Estimated by a model fitted to DFT

YOF [R-3m], Pt migration by the interstitial mechanism, rhombohedral, charge 0 by ML-estimated HSE06 -> energy barrier for diffusion (excluding formation) 1.41 eV
YF3 [Pnma], diffusing Hf interstitials carrying total charge +4, orthorhombic by surrogate HSE06 -> diffusion barrier 2.3 eV
SiC [F-43m], Y_C + V_C complex, q = +1, 3C by ML-r2SCAN -> migration energy 5.73 eV
GaP, Pd(i)(0), zinc-blende by ML-predicted r2SCAN -> diffusion barrier 0.48 eV
ZnSe [F-43m], interstitial P in charge state +1, zinc-blende by surrogate r2SCAN -> hopping barrier for long-range diffusion 0.78 eV
BeO [P63mc], Nb migration by the vacancy mechanism, wurtzite, on Be's site, paired with a vacancy of Be, charge -1 by surrogate r2SCAN -> activation energy for migration 3.02 eV
TiC, Ni_Ti bound to a nearest-neighbour Ti vacancy, rock-salt by estimated r2SCAN -> rate-limiting migration barrier 4.59 eV
HfSiO4 [I41/amd], Mo interstitial carrying total charge 0, zircon-type by estimated HSE06 -> migration enthalpy 0.85 eV
zinc-blende AlAs, mobile interstitial Pd with charge 0 by ML-estimated HSE06 -> migration enthalpy 0.42 eV
HfO2 [P21/c], interstitial cobalt diffusion, monoclinic, charge +3 by estimated r2SCAN -> migration enthalpy 3.46 eV
GeO2 [P42/mnm], Ca_i in the +2 charge state, rutile by ML-predicted r2SCAN -> migration barrier 0.45 eV
anatase TiO2, As(i)^+1 by ML-predicted r2SCAN -> long-range migration barrier 1.26 eV
InGaZnO4, mobile interstitial As in charge state +1, ordered crystalline by ML-estimated r2SCAN -> hopping barrier for long-range diffusion 0.91 eV
Sc2O3 [Ia-3], +1 state of the interstitial As atom, bixbyite by ML-predicted r2SCAN -> migration barrier 1.15 eV
C, K substituting C and migrating via a C vacancy in charge state +1, diamond-cubic by ML-r2SCAN -> diffusion barrier 8.16 eV
diamond-cubic Si [Fd-3m, no. 227], vacancy-mediated vanadium diffusion on the silicon sublattice, charge state 0 by ML-predicted HSE -> migration barrier 1.83 eV